# ML estimates for known or invented materials

* Rh5Au (space group Cmmm), (001) surface: ML-DFT (r2SCAN) surface energy 1.84 J/m²
* hafnium titanium silicon oxide glass (Ti/(Hf+Ti+Si) = 0.15, Si/(Hf+Ti+Si) = 0.06): ML-r2SCAN with HSE06's shift (remark: a learned potential made the glass; this method failed a lab check) predicted Tauc gap 4.35 eV
* potassium niobate/yttrium indium oxide heterostructure, (001) orientation, at the in-plane lattice constant of SrTiO3: an ML model of a dielectric-dependent hybrid with spin–orbit coupling (remark: this method failed a lab check) hole barrier from the first layer into the second -0.16 eV
* bilayer PtSb2Se4: ML-r2SCAN+rVV10 (remark: this method failed a lab check) work of separation 0.353 J/m²
* AgNb0.25Ta0.75O3/CaTi0.5Hf0.5O3 heterostructure, (001) orientation, at the in-plane lattice constant of BaZrO3: an ML model of a dielectric-dependent hybrid with spin–orbit coupling (remark: this method failed a lab check) electron barrier from the first layer into the second 0.81 eV
* Ti3Rh5/silicon (111) Schottky contact, with segregated B: ML-r2SCAN with HSE06 band edges (remark: this method failed a lab check) electron barrier 0.65 eV
* SbPO3 (space group P21/c), interstitial P: ML-r2SCAN+rVV10 with HSE06 band edges (remark: further charges may be stable) transition level above valence band (0/-1) 2.56 eV
* tetragonal CuCoSr2N(102) surface (space group P4/mmm): ML-DFT (r2SCAN) work function 2.64 eV
* LaGa0.75Sc0.25O3/LaInO3 on LaInO3(001): an ML model of a dielectric-dependent hybrid with spin–orbit coupling (remark: this method failed a lab check) electron barrier from the first layer into the second -1.07 eV
* molybdenum (110) on Si2CN4 (100): ML-r2SCAN+rVV10 with HSE06 band edges (remark: this method failed a lab check) electron barrier 2.92 eV
* orthorhombic InLa3O6 (space group Cmc2_1), at 300 K: ML-DFT (r2SCAN) isotopically pure lattice thermal conductivity 3.14 W/(m K)
* hexagonal Ag3Zn6Sc2Zr (space group P6_3mc): ML-MS2 energy of formation -0.26 eV per atom